Output of a DFT surrogate for possibly hypothetical materials (not simulated directly)

At the ML-r2SCAN level, AlS2Se in P-3m1, no. 164 shows a formation energy per atom of -0.70 eV atom⁻¹. At the ML-r2SCAN level, FeRuWZn in F-43m, no. 216 shows an ωp of 2.25 eV. According to ML-r2SCAN, a CoSb3Ti2(10-16) slab in P6_3/mmc, no. 194 has a work function Φ of 4.39 eV. At the ML model of a dielectric-dependent hybrid + spin-orbit coupling level, a BiAl0.75Sc0.25O3/AgSbO3 heterostructure on a (001) YLuO3 substrate (remark: this method failed a lab check) shows a conduction band lineup (AgSbO3 measured from BiAl0.75Sc0.25O3) of -1.82 eV. At the ML-HSE06 level, Ca3Rh3Zn in Cmcm shows an estimated E_gap of 0.00 eV. According to ML-r2SCAN+rVV10, AlRbS4Sn in P1, no. 1 has a formation energy per atom of -1.09 eV atom⁻¹. According to ML-r2SCAN, As2PS3Y6 in C2/m, no. 12 has an ωp of 4.47 eV. At the ML-r2SCAN, quasi-harmonic to first order level, In6Mg4O13 in I-43m, no. 217 shows a r²SCAN orientation-averaged coefficient of linear thermal expansion at 300 K of 4.1 10⁻⁶/K. According to ML-r2SCAN with HSE06 band edges, the ZrRu2–InGaP2(001) interface (remark: this method failed a lab check) has an electron barrier height of 0.68 eV. According to an ML model of the study of a defect (r2SCAN+rVV10, against HSE06's band edges), lithium substituting for mercury in HgS in P3_221, no. 154 (remark: further charges may be stable) has an E_form (mid-gap Fermi level, growth conditions favoring the defect) of 0.49 eV. According to ML-r2SCAN+rVV10 with HSE06 band edges, a film of V2MoO8(010) (Cmm2) on SrS2(001) (I4/mcm) has a valence band lineup (V2MoO8 measured from SrS2) of -1.70 eV. At the ML-r2SCAN level, a-Fe60Ni25Al15 (remark: a learned potential made the glass) shows a formation energy of -0.04 eV atom⁻¹. At the ML-r2SCAN+rVV10 on a learned potential's paths level, vacancy-mediated vanadium self-diffusion in Te3V2 in R-3m, no. 166 (ion charge: 3, path: the easiest) shows a barrier height for migration of 1.26 eV. According to ML-r2SCAN, Nb7Pt4Te in P4/mmm has a bulk modulus B0 of 114 GPa. At the ML-r2SCAN level, IrMo2Pt in Pmmm, no. 47 shows a bulk modulus B0 of 314 GPa. At the ML-r2SCAN level, amorphous SiO2/HfO2 with an oxide layer of 75% Gd and 25% Li (remark: a learned potential made the glass; this method failed a lab check; the HfO2 is largely crystalline) shows a Vt shift of -0.616 V.